Rough figures, taken from calculations and perturbed at random

| Crystal | Symmetry | Case | Method | Remark | Result |
|---|---|---|---|---|---|
| wurtzite AlN | - | B_Al-Mg_Al pair | approximate HSE06 | - | energy of the +1/0 transition below the conduction band bottom 5.73 eV |
| monoclinic HfO2 | P21/c | nearest-neighbor pair of a N interstitial and substitutional S on the O sublattice | approximate HSE06 | S_O–N_i(+3) can rearrange into a lower defect; S_O–N_i(+1) can rearrange into a lower defect; S_O–N_i can rearrange into a lower defect; a level of S_O–N_i may be missing | ε(+3/+1) referenced to the valence band edge 1.37 eV |
| wurtzite GaN | P63mc | missing gallium atom next to an extra, interstitial fluorine atom | approximate HSE06 | v_Ga–F_i can rearrange into a lower defect; F_i can rearrange into a lower defect | binding energy with the Fermi level at the valence band's top 1.78 eV |
| bixbyite Y2O3 | - | germanium in place of one yttrium atom beside fluorine in place of one oxygen atom | approximate HSE06 | - | -1/-2 level below the conduction band minimum 0.77 eV |
| diamond cubic Si | - | C_i-O_i pair | approximate HSE06 | - | ε(+1/0) above the valence band maximum 0.32 eV |
| HfZrO4 | Pc | Ta_Hf substitutional defect immediately neighbouring the Zr vacancy, an ordered alloy | approximate HSE06 | Ta_Hf–v_Zr(+1) can rearrange into a lower defect; the host may rearrange around Ta_Hf–v_Zr(+1); Ta_Hf–v_Zr can rearrange into a lower defect; v_Zr(0) can rearrange into a lower defect; the host may rearrange around v_Zr(0); v_Zr can rearrange into a lower defect | defect-pair binding energy for Ta_Hf(+1) + v_Zr(0) → Ta_Hf–v_Zr(+1) 0.33 eV |
| beta-Ga2O3 | - | Zn-on-Ga substitution as a nearest neighbour of Ti occupying one Ga site | approximate HSE06 | - | complex binding energy, Ti_Ga(0) + Zn_Ga(-1) → Ti_Ga–Zn_Ga(-1) 0.24 eV |
| BN | F-43m | single Mg atom replacing B directly beside Mg on the B sublattice | approximate HSE06 | - | depth of the 0/-1 level below the CBM 5.33 eV |
| CuAu-I ordered InGaAs2 | P-4m2 | Be on Ga's site next to Si on Ga's site, an ordered alloy | approximate HSE06 | Be_Ga–Si_Ga(0) can rearrange into a lower defect | binding energy of the neutral pair 1.13 eV |
| GeO2 | - | Pd_i(+2), α-quartz | approximate r2SCAN | - | diffusion barrier (along [0 0 1]) 0.85 eV |
| Cu2O | Pn-3m | diffusing Pd interstitials in charge state 0, cuprite | approximate r2SCAN | - | activation energy for migration (in all three dimensions) 0.4 eV |
| MgO | Fm-3m | fluorine atom occupying an oxygen site next to a hydrogen atom at an interstitial site | approximate HSE06 | - | binding energy (positive if they attract) (between neutral defects) 4.55 eV |
| 4H-SiC | P63mc | Cl in place of one C atom paired with interstitial F | approximate HSE06 | at or just beyond a band edge in HSE06 | ε(-1/-2) referenced to the valence band edge 3.3 eV |
| zinc-blende CdTe | F-43m | nearest-neighbor pair of a Cd vacancy and substitutional Ag on the Cd sublattice | approximate HSE06 | Ag_Cd–v_Cd can rearrange into a lower defect | neutral complex dissociation energy 0.6 eV |
| beta-Si3N4 | P63/m | hydrogen atom at an interstitial site paired with an O_i interstitial | approximate HSE06 | - | binding energy (positive if they attract) (Fermi level at the valence band's top) 0.45 eV |
| ZnS | F-43m | interstitial O diffusion, zinc-blende, charge -2 | approximate r2SCAN | - | activation energy for migration (in all three dimensions) 2.09 eV |
| germanium | - | one H atom in an interstitial position as a nearest neighbour of Al substituting for Ge | approximate HSE06 | - | energy lowering upon pairing, Al_Ge(-1) + H_i(+1) → Al_Ge–H_i(0) 0.71 eV |
| hexagonal La2O3 | - | hafnium substituting for lanthanum next to a vacancy on the lanthanum site | approximate HSE06 | the host may rearrange around v_La(-1) | binding energy of the pair in charge state 0 1.15 eV |
| alpha-quartz SiO2 | P3221 | C on O's site next to N on O's site | approximate HSE06 | - | transition level above valence band (+1/0) 3.9 eV |
| wurtzite BeO | P63mc | B_Be-Li_Be complex | approximate HSE06 | - | complex binding energy with E_F at mid-gap 1.05 eV |
| zinc-blende InP | - | S occupying one P site directly beside one N atom in place of a host P atom | approximate HSE06 | - | binding energy (positive if they attract) (N_P(0) + S_P(+1) → N_P–S_P(+1)) 0.27 eV |
| α-Al2O3 | - | Ga-on-Al substitution and Ti substituting for Al on neighbouring sites | approximate HSE06 | - | neutral complex dissociation energy -0.17 eV |
| zinc-blende GaAs | F-43m | Te substituting for As directly beside substitutional S on the As site | approximate HSE06 | the host may rearrange around S_As–Te_As(0) | binding energy at E_F = the conduction band's bottom 0 eV |
| crystalline InGaZnO4, with Ga and Zn ordered in rows | - | Mg_Zn-F_i complex | approximate HSE06 | Mg_Zn–F_i(+1) can rearrange into a lower defect; Mg_Zn–F_i can rearrange into a lower defect; the host may rearrange around Mg_Zn–F_i(+1) | transition level above valence band (+1/0) 0.36 eV |
| fcc Pt | - | Re_Pt bound to a nearest-neighbour Pt vacancy | approximate r2SCAN | - | migration barrier (in all three dimensions) 2.82 eV |
| bixbyite Sc2O3 | - | Zr occupying one Sc site adjacent to the Al_Sc substitutional defect | approximate HSE06 | - | 0/-1 level relative to the VBM 4.99 eV |
| C | Fd-3m | oxygen on the carbon site beside boron in place of one carbon atom | approximate HSE06 | - | position of the 0/-1 level above the VBM 3.5 eV |
| hafnon, HfSiO4 | - | complex of a P atom occupying a Si site and a missing Hf atom | approximate HSE06 | P_Si–v_Hf(-5) may not be converged; P_Si–v_Hf can rearrange into a lower defect | (-3/-5) level measured from the valence band maximum 6.74 eV |
| monoclinic ZrO2 | - | vacant Zr site in the first coordination shell of a single Nb atom replacing Zr | approximate HSE06 | the host may rearrange around Nb_Zr–v_Zr(0) | thermodynamic charge transition level (0/-3) from the valence band 1.89 eV |
| rutile (TiO2) | - | F substituting for O | approximate HSE06 | sensitive to the host's soft mode | transition level above valence band (+1/0) 3.75 eV |
| SnO2 | P42/mnm | interstitial He atom in charge state 0, rutile | approximate r2SCAN | - | migration barrier (along [0 0 1]) 0.07 eV |
| MoS2 | - | N(S) diffusing via V(S) carrying total charge +1, bulk 2H | approximate HSE06 | In r2SCAN, at the highest saddle, a mostly empty level lies below the host's valence edge, so the defect may not quite hold this charge there | kinetic barrier to long-range diffusion (within the (0 0 1) plane) 4.13 eV |